ML-r²SCAN gives the Rh-Zr-Mo compound Rh3ZrMo (C2/m) an A^U of 0.4. ML-r2SCAN+rVV10 gives C4H8Cl3PdO2 (P-1) an A^U of 2.4. ML-r²SCAN predicts that the Mn-Ir compound MnIr8 (I4/mmm) has an A^U of 0.24. ML-r²SCAN predicts that SrIrSi2 (Cmcm) has an A^U of 0.6. ML-r2SCAN+rVV10 predicts that C18H48SnSi4 (R3) has an A^U of 0.7. ML-r²SCAN predicts that V4Fe3 (P6/mmm) has an A^U of 0.19. ML-r²SCAN predicts that Sr2ZnSi4Ge3 (P-4m2) has an A^U of 1.5. ML-r²SCAN predicts that Mo4GaCuC2 (molybdenum gallium copper carbide) (P-6m2) has an A^U of 0.28. ML-r²SCAN gives LiPdBi (I4mm) an A^U of 1.5. ML-r²SCAN predicts that CaNiRh2C (calcium nickel rhodium carbide) (R3) has an A^U of 0.3. ML-r²SCAN gives Sr9Ca7Zn4O20 (strontium calcium zinc oxide) (P2_1) an A^U of 0.08. ML-r²SCAN predicts that SrGeScGa (R3m) has an A^U of 0.8. ML-r²SCAN gives Y3Mn2N6 (yttrium manganese nitride) (I4/mmm) an A^U of 0.28. ML-r2SCAN+rVV10 gives CdAgSb2 (cadmium silver antimonide) (P4/nmm) an A^U of 0.9. ML-r²SCAN predicts that Sn2TeO5 (C2/c) has an A^U of 2.7. ML-r²SCAN gives the La-Pt-Zn compound LaPtZn2 (Cmcm) an A^U of 2.0.